None of the values below was calculated or measured; each is a machine-learned estimate of what the named method would yield. Some random noise has been added.

As for a cluster of one S substituted next to a vacancy in Si-I after capturing an extra Al atom between lattice sites (remark: all defects neutral), the incremental interstitial binding energy with ML-HSE comes out at 5.4 eV.
[ML-r²SCAN] The relaxed separation work for a film of Nb(110) on Ti-ended Ti₅Si₃(0001) with Ti at a coverage of 0.39 ML at the interface (remark: not checked against measurements) is about 3.33 J/m2.
Modelling B on a host lattice site at the interface of LaRh₃ (relaxed from COD 1539391) on Si(111) (remark: an idealized interface) with ML-r²SCAN, one finds that the interfacial dopant segregation energy is -0.5 eV.
In this work, the best-site segregation energy (interface minus semiconductor interior) for an interstitial Hf atom in the interfacial region of ZrSi/Ge(110) (remark: an idealized interface) at the ML-r²SCAN level is -3.3 eV.
Using ML-r²SCAN+rVV10, we find that the relaxed film-substrate work of separation for the interface between Ir(111) and Ta₂O₅(111) containing F at a dose of 6.0e14 cm^-2 (remark: this method failed a lab check: a work of adhesion's change between two substrates) is 1.5 J/m2.
The value we adopt for the ML-HSE association energy for neutral pair from neutral constituents (energy released on pairing) of Hf on Ga's site next to interstitial Mo in β-Ga2O3 (C2/m) is about 0.0 eV.
Result for a defect pair of an As monovacancy and a Si dopant on an As site in zinc-blende AsB, ML-HSE level, binding energy for neutral pair from neutral constituents (positive if bound): about 0.5 eV.
Applied to the IrSn₂ (relaxed from COD 9009019)/Ge(110) interface with the Zr_i defect (remark: an idealized interface), ML-r²SCAN gives the solute segregation energy (energy with the dopant at its preferred interface site less that with it in the semiconductor) as -2.8 eV.
